Estimates for ideal, clean interfaces

compound  method  remark  work of separation [J/m²]
In2Si2O7(010) with a Na(110) overlayer  estimated r²SCAN+rVV10  this method failed a lab check: work of separation  2.3
Mg2SiO4(100) with an InGaO3(0001) overlayer  estimated r²SCAN+rVV10  -  1.1
F-43m YPtSb(100) on Fm-3m Mg2Ge(110)  estimated r²SCAN+rVV10  -  1.5
BAs(100) with a MgAu(100) overlayer  estimated r²SCAN+rVV10  this method failed a lab check: work of separation  1.8
CuFeO2(01-12) with a Mg(10-11) overlayer  estimated r²SCAN+rVV10  this method failed a lab check: work of separation  1.5
P4/mbm YB4(100) on R-3m PdCoO2(01-15)  estimated r²SCAN+rVV10  -  3.3
Pnma PdGe(011) on Pnma Ir3Si4(100)  estimated r²SCAN+rVV10  -  3
Y5Si3(10-10) with a 1T'-MoTe2(001) overlayer  estimated r²SCAN+rVV10  -  1.6
WS2(0001) with a ZrMo2(111) overlayer  estimated r²SCAN+rVV10  this method failed a lab check: work of separation  1.8
Nb5B6(010) with a Zr(0001) overlayer  estimated r²SCAN+rVV10  -  4.4
ZnCl2(010) with a TiB(001) overlayer  estimated r²SCAN+rVV10  this method failed a lab check: work of separation  2.1
Ni(001) coating on TiC(110)  estimated r²SCAN+rVV10  this method has passed no lab check, and failed one on pairs that react  5